Machine-learning estimates, not calculations

We ran estimated HSE06 on the V_O–Be_Al pair in corundum (aluminum(III) oxide) (remark: shallow levels aren't counted) and found that its (0/-) CTL above the VBM is 5 eV.

We ran surrogate HSE06 on the N_i–La_Hf pair in monoclinic hafnium(IV) oxide (remark: shallow levels aren't counted) and found that its (3+/2+) CTL above the VBM is 0.31 eV.